ML-DFT-r2SCAN predicts that amorphous Si₁₉.₃B₁₁.₈Li₈.₃O₆₀.₆ (remark: a learned potential made the glass) has a static dielectric constant of 4.65.
ML-r2SCAN+rVV10 predicts that the (001) facet of LiAl₃SiRh₂S₁₀ [P1] has an ionization potential of 5.64 eV.
ML-r2SCAN+rVV10 gives K₄SeS [Fddd] a hole mass of 8.2 m_e.
ML-DFT-r2SCAN gives the (010) facet of La-Ir-Ru compound La₃Ir₄Ru₂ [C2/m] a work function of 3.42 eV.